Calculated results with some random noise added

When the Ca-vacancy pair (CaAl–VO) in alpha-aluminium oxide is calculated with approximate HSE06, the (1+/0) CTL below the CBM is 3.72 eV.
When the N-H pair (N_{O}–H_{i}) in rutile germanium oxide is calculated with approximate HSE06 (remark: N_O–H_i(+6) can rearrange into a lower defect; N_O–H_i(+6) may not be converged; N_O–H_i(+4) may not be converged; the host may rearrange around N_O–H_i(+6)), the (6+/4+) CTL below the CBM is 3.14 eV.
We ran approximate HSE06 on the B-B pair (BBe–BBe) in wurtzite beryllia [P63mc] (remark: the host may rearrange around B_Be–B_Be(-4); B_Be–B_Be(-4) may not be converged; B_Be–B_Be(-6) has rearranged away from the named sites; some electrons of B_Be–B_Be(-6) may be the host's own; B_Be–B_Be(-6) may not be converged) and found that its (4−/6−) CTL below the CBM is 1.07 eV.